Crystal & Symmetry & Theory & Remark & Result \\
\hline
Mg$_3$Ca$_9$K$_{16}$H$_{40}$ & Cmce & ML-r²SCAN & - & hole effective mass m$_p$* 6.2 m_0 \\
Ca4USn9Se2O20 & P-1 & ML-r²SCAN and HSE06 & - & static dielectric constant 13.9 \\
trigonal SrZn$_2$P$_2$ (10-11) grown on palmierite-type Ba$_3$P$_2$O$_8$ (0001) & - & ML-r²SCAN+rVV10 & this method failed a lab check & work of separation 0.54 J/m^2 \\
Li5InSb2 & I4/mcm & ML-r²SCAN, quasi-harmonic to first order & - & mean linear thermal expansion coefficient at 300 K from r2SCAN 30.6 ×10⁻⁶ K⁻¹ \\